| Crystal | Symmetry | Functional | Result |
|---|---|---|---|
| Ag₂MgGeS₄ | I4̄ | ML-r2SCAN, quasi-harmonic to first order | direction-averaged linear expansion coefficient α_L(300 K) computed with the r2SCAN functional 6.2 10⁻⁶/K |
| Ga8SbN7 | F-43m | ML-r2SCAN+rVV10 | average linear thermal expansivity at room temperature 5.0 10⁻⁶/K |